Estimates from a network trained on simulations for possibly hypothetical materials (not first-principles results)

| Compound | Space group | System | Functional | Remark | Transition level above valence band (0/-1) [eV] |
|---|---|---|---|---|---|
| double perovskite Ba2TmNbO6 | - | Ti_Nb center | ML-r2SCAN with HSE06 band edges | further charges may be stable; 4f levels left out | 0.9 |
| palladium oxide (PdO2) | Pnma, orthorhombic | H_i center | ML-r2SCAN with HSE06 band edges | further charges may be stable | 1.8 |
| BaAg2SnSeS3 | P1, triclinic | As_Se center | ML-r2SCAN+rVV10 with HSE06 band edges | further charges may be stable | 0.1 |
| Y4Si2O7S3 | I41/amd, tetragonal | Mg_Y center | ML-r2SCAN with HSE06 band edges | further charges may be stable | 0.9 |
| niobium indium silver oxide (Nb17InAg7O50) | P21/c, monoclinic | v_Nb center | ML-HSE06 hybrid DFT | further charges may be stable | 0.5 |
| MgGeO3 | C2/c, monoclinic | v_Ge center | ML-HSE06 hybrid DFT | further charges may be stable | 2.5 |
| Ho2IO2F | P4/nmm, tetragonal | O_i center | ML-HSE06 hybrid DFT | further charges may be stable; 4f levels left out | 1.8 |
| monoclinic Y3BiO3 | C2/m, monoclinic | Mn substitutional on Y | ML-r2SCAN with HSE06 band edges | further charges may be stable | 0.0 |
| Zn2Si2As3P | C2, monoclinic | C_P center | ML-r2SCAN with HSE06 band edges | further charges may be stable | 0.0 |
| Be2SnGeP4 | P-4m2 | Be on Ge's site | ML-DD-RSH-CAM | further charges may be stable | 0.0 |
| magnesium molybdenum sulfide (MgMo3S4) | P-1, triclinic | v_S center | ML-HSE06 hybrid DFT | further charges may be stable | 1.4 |
| CaAs2O6 | P-31m, trigonal | N_O center | ML-r2SCAN with HSE06 band edges | further charges may be stable | 3.2 |